monolayer SnO on Sc(0001)
functional: ML-r2SCAN+rVV10 with HSE06 band edges
remark: this method failed a lab check
φBn: 1.6 eV

Cu₃Au(111)/1L-PtS₂
functional: ML-r2SCAN+rVV10 with HSE06 band edges
remark: this method failed a lab check
φBn: 1.0 eV

Ag(100)/1L-Bi₂Se₃
functional: ML-r2SCAN+rVV10 with HSE06 band edges
remark: this method failed a lab check
φBn: -0.9 eV

Ti₂CCl₂/1L-ZrSe₂
functional: ML-r2SCAN+rVV10 with HSE06 band edges
remark: this method failed a lab check
φBn: 0.2 eV

monolayer ZrSe2 on Tl(0001)
functional: ML-r2SCAN+rVV10 with HSE06 band edges
remark: this method failed a lab check
φBn: 0.2 eV

monolayer Sb2Te3 on V(110)
functional: ML-r2SCAN+rVV10 with HSE06 band edges
remark: this method failed a lab check
φBn: -0.2 eV

Bi(0001)/1L-PdS₂
functional: ML-r2SCAN+rVV10 with HSE06 band edges
remark: this method failed a lab check
φBn: 0.4 eV

NbS₂/1L-h-BN
functional: ML-r2SCAN+rVV10 with HSE06 band edges
remark: this method failed a lab check
φBn: 3.9 eV

monolayer antimonene on Nb(100)
functional: ML-r2SCAN+rVV10 with HSE06 band edges
remark: this method failed a lab check
φBn: 1.2 eV

Pt(110)/1L-GaS
functional: ML-r2SCAN+rVV10 with HSE06 band edges
remark: this method failed a lab check
φBn: 1.0 eV

Cu₃Au(111)/1L-HfS₂
functional: ML-r2SCAN+rVV10 with HSE06 band edges
remark: this method failed a lab check
φBn: 0.3 eV

Co(0001)/1L-arsenene
functional: ML-r2SCAN+rVV10 with HSE06 band edges
remark: this method failed a lab check
φBn: 0.7 eV

Os(0001)/1L-HfSe₂
functional: ML-r2SCAN+rVV10 with HSE06 band edges
remark: this method failed a lab check
φBn: 0.3 eV

Cu(111)/1L-GeS
functional: ML-r2SCAN+rVV10 with HSE06 band edges
remark: this method failed a lab check
φBn: 1.0 eV

Cu(100)/1L-Bi₂Se₃
functional: ML-r2SCAN+rVV10 with HSE06 band edges
remark: this method failed a lab check
φBn: -0.8 eV

ZrSiSe/1L-ZrNCl
functional: ML-r2SCAN+rVV10 with HSE06 band edges
remark: this method failed a lab check
φBn: 0.4 eV

Nb(100)/1L-MoTe₂
functional: ML-r2SCAN+rVV10 with HSE06 band edges
remark: this method failed a lab check
φBn: 0.7 eV

Ru(0001)/1L-InSe
functional: ML-r2SCAN+rVV10 with HSE06 band edges
remark: this method failed a lab check
φBn: 0.5 eV

TaN(100)/1L-PdS₂
functional: ML-r2SCAN+rVV10 with HSE06 band edges
remark: this method failed a lab check
φBn: 1.0 eV

monolayer MoSi2N4 on MoSi2(110)
functional: ML-r2SCAN+rVV10 with HSE06 band edges
remark: this method failed a lab check
φBn: 0.2 eV

Cu(111)/1L-MoSe₂
functional: ML-r2SCAN+rVV10 with HSE06 band edges
remark: this method failed a lab check
φBn: 0.6 eV

monolayer WSi2N4 on NbN(100)
functional: ML-r2SCAN+rVV10 with HSE06 band edges
remark: this method failed a lab check
φBn: 0.1 eV

TiC(100)/1L-ZrNCl
functional: ML-r2SCAN+rVV10 with HSE06 band edges
remark: this method failed a lab check
φBn: 0.2 eV

TaN(100)/1L-SnO
functional: ML-r2SCAN+rVV10 with HSE06 band edges
remark: this method failed a lab check
φBn: 1.5 eV